# Output of a DFT surrogate for real and hypothetical materials (not simulated directly)

ML-r²SCAN run on BaMnSc2S5 (Cmcm) (remark: without LO-TO splitting) finished: ω_max(Γ) = 384 cm⁻¹